Estimated by a model fitted to DFT

Crystal & Symmetry & System & Theory & Remark & Result \\
\hline
wurtzite zinc monoxide & P6$_{3}$mc & Te$_\text{i}$ diffusion, doubly positive & surrogate HSE & - & migration barrier 0.9 eV \\
beta-Ga2O3 & C2/m & C on Ga's site next to interstitial Li & estimated HSE & shallow levels aren't counted & transition level above valence band (+2/0) 3.91 eV \\
garnet Y$_{3}$Al$_{5}$O$_{12}$ & Ia$\bar{3}$d & vacancy-assisted diffusion of substitutional C on O sites, doubly negative & surrogate HSE & - & migration barrier 3.59 eV \\
CaF2 & Fm-3m & In on Ca's site next to O on F's site & ML-estimated HSE & shallow levels aren't counted & transition level above valence band (0/-2) 8.47 eV \\
hexagonal gallium mononitride & - & vacancy on the N sublattice complexed with substitutional Na on the Ga site (VN–NaGa) & surrogate HSE & shallow levels aren't counted & transition level below conduction band (+1/-1) 1.89 eV \\
ZrO2 & P21/c & Si migration by the interstitial mechanism, monoclinic, charge +2 & ML-estimated HSE & - & migration barrier 2.59 eV \\
zinc-blende GeSi & F$\bar{4}$3m & substitutional P on the Ge site complexed with substitutional N on the Ge site (PGe–NGe), compositionally ordered alloy & ML-predicted HSE & - & binding energy (positive if they attract) (N_Ge(0) + P_Ge(+1) → N_Ge–P_Ge(+1)) 0.18 eV \\
wurtzite AlN & P63mc & Cd on Al's site next to Zn on Al's site & surrogate HSE & - & binding energy (positive if they attract) (between neutral defects) 0.19 eV \\
NiSi2 & Fm-3m & Y migration by the vacancy mechanism, fluorite-type, on Si's site, paired with a vacancy of Si & estimated r²SCAN & - & migration barrier 2.15 eV \\
4H-SiC & P63mc & interstitial Li next to interstitial N & ML-predicted HSE & - & binding energy (positive if they attract) (Li_i(+1) + N_i(0) → Li_i–N_i(+1)) 0.97 eV \\
C-type yttrium sesquioxide & - & substitutional P on the O site complexed with substitutional Ga on the O site (PO–GaO) & ML-predicted HSE & shallow levels aren't counted & transition level above valence band (+8/+6) 1.07 eV \\
cubic gallium monoarsenide & - & vacancy on the Ga sublattice complexed with substitutional Se on the As site (VGa–SeAs) & estimated HSE & - & binding energy (positive if they attract) (between neutral defects) 2.01 eV \\
zinc-blende indium monophosphide & F$\bar{4}$3m & C$_\text{i}$ diffusion, doubly negative & ML-predicted HSE & - & migration barrier 1.3 eV \\
rhombohedral perovskite lanthanum aluminium oxide & - & substitutional Na on the Al site complexed with substitutional Ba on the La site (NaAl–BaLa) & ML-estimated HSE & - & binding energy (positive if they attract) (Ba_La(-1) + Na_Al(0) → Ba_La–Na_Al(-1)) 0.33 eV \\
low quartz (silicon(IV) oxide) & - & interstitial F complexed with a vacancy on the O sublattice (F$_\text{i}$–V$_\text{O}$) & ML-HSE & shallow levels aren't counted & transition level above valence band (+1/-1) 4.61 eV \\
diamond cubic elemental silicon & Fd$\bar{3}$m & interstitial Fe complexed with a Te substitutional (Fe$_\text{i}$–Te$_\text{Si}$) & surrogate HSE & shallow levels aren't counted & transition level below conduction band (+1/0) 0.25 eV \\